Output of a DFT surrogate for possibly hypothetical materials (not first-principles results).

Calculations on the junction between K<sub>0.5</sub>Ag<sub>0.5</sub>NbO<sub>3</sub> and LaScO<sub>3</sub> on a (001) SrTiO<sub>3</sub> substrate with an ML model of a dielectric-dependent hybrid + SOC (remark: this method failed a lab check) yield a conduction band offset ΔE<sub>c</sub> (positive if lower in the first layer) of 3.23 eV.